Neural-network predictions for materials that may not exist:

BaSm3YZr3Ag4Pd4 [Cmm2] | ML-DFT (r2SCAN) | unscreened plasma frequency 2.72 eV
BL La2I5 | ML-r2SCAN+rVV10 (remark: this method failed a lab check) | ideal work of separation 0.222 J m⁻²
C14H15N5O6 [Pc] | ML-r2SCAN, with HSE06's ε∞ | static dielectric constant κ 4.38
BeAl2C2 [R3m] | ML-hybrid DFT (HSE06) | estimated VBM–CBM gap 1.76 eV
Ho6Ta4In2Si16Ru7 [Pm-3m] | ML-DFT (r2SCAN) | elastic shear modulus 80 GPa
amorphous Si–Al–P–O (15.4 at.% Si, 9.7 at.% Al, 8.4 at.% P and 66.4 at.% O) | ML-DFT (r2SCAN) (remark: a learned potential made the glass) | static dielectric constant 4.40
Ag3NbS4 [P-43m], at T = 300 K | ML-r2SCAN+rVV10 | monoisotopic lattice thermal conductivity 2.04 W/(m K)
amorphous As11Si4Se65Te20 | ML-r2SCAN with HSE06's shift (remark: a learned potential made the glass; this method failed a lab check) | estimated band gap energy by the Tauc method 1.10 eV